{"compound": "ScIrCuAu", "space_group": "I-4m2", "method": "ML-r2SCAN meta-GGA", "total density of states (TDOS) at E_F [per eV per atom]": 0.339}